Estimated by a model fitted to DFT

Fd-3m YIr2(111) on Pm-3m MgAu(110) by surrogate r2SCAN+rVV10 => work of separation 2.81 J/m²
ThRh3(111)/NdB6(111) by surrogate r2SCAN+rVV10 => work of separation 3.83 J/m²
TaB2(0001)/Gd2BiO2(001) by surrogate r2SCAN+rVV10 => work of separation 3.06 J/m²
Mg(0001)/ScPd3(111) by surrogate r2SCAN+rVV10 => work of separation 2.56 J/m²
Ti2O(01-11)/LaCu2(10-11) by surrogate r2SCAN+rVV10 => work of separation 2.37 J/m²
InTe(111)/Hf5Ge3(10-11) by surrogate r2SCAN+rVV10 => work of separation 2.18 J/m²
YSi(010)/Ir(110) by surrogate r2SCAN+rVV10 => work of separation 4.83 J/m²
WC(11-20)/Pt3Si(10-1) by surrogate r2SCAN+rVV10 => work of separation 3.82 J/m²
CuAu(101)/LaCuO3(01-12) by surrogate r2SCAN+rVV10 => work of separation 2.34 J/m²
P63/mmc Zr3Al3C5(0001) on Pm-3m TbHg(111) by surrogate r2SCAN+rVV10 => work of separation 2.28 J/m²
Zr5Te4(100)/K2SiF6(110) by surrogate r2SCAN+rVV10 (remark: this method failed a lab check: work of separation) => work of separation 0.26 J/m²
Im-3m Ra(110) on R-3m NaN3(11-20) by surrogate r2SCAN+rVV10 (remark: this method failed a lab check: work of separation) => work of separation 0.53 J/m²